ML estimates for real and hypothetical materials (not calculations)

Compound & Symmetry & System & Theory & Remark & Charge-state transition level (-/0) referenced to the VBM [eV] \\
\hline
CdSiAsP & Cc & Al on Si's site & ML-r²SCAN with HSE06 band edges & further charges may be stable & 0.01 \\
Ti2Pt2SnSi & Pm & Ti-site vacancy (V_Ti) & ML-HSE06 & further charges may be stable & 0.42 \\
Sr2CuO2Br & R-3m & F atom occupying an O lattice site (F_O) & ML-HSE06 & further charges may be stable & 3.26 \\
TiAs2O7 & C2/c & Nb atom occupying a Ti lattice site (Nb_Ti) & ML-HSE06 & further charges may be stable & 4.08 \\
Mg2SnSiN4 & P-1 & Li atom occupying a Mg lattice site (Li_Mg) & ML-DD-RSH-CAM & further charges may be stable & 1.51 \\
KNa5(O2)3 & Amm2 & K-site vacancy (V_K) & ML-HSE06 & further charges may be stable & 0.94 \\
Rb2Se & Fm-3m & Ba atom occupying a Se lattice site (Ba_Se) & ML-HSE06 & further charges may be stable & 3.07 \\
Ba2In2O5 & Ima2 & K on Ba's site & ML-HSE06 & further charges may be stable & 0.06 \\
ZnCO3 & R-3c & Li atom occupying a Zn lattice site (Li_Zn) & ML-DD-RSH-CAM & further charges may be stable & 1.74 \\
BaCaTe4 & P4/nbm & Br on Te's site & ML-r²SCAN+rVV10 with HSE06 band edges & further charges may be stable & 0.10 \\
BaYCuTe3 & Cmcm & Os atom occupying a Te lattice site (Os_Te) & ML-r²SCAN+rVV10 with HSE06 band edges & further charges may be stable & 0.44 \\
CaSc2Se4 & Fddd & Sb atom occupying a Se lattice site (Sb_Se) & ML-r²SCAN with HSE06 band edges & further charges may be stable & 0.85 \\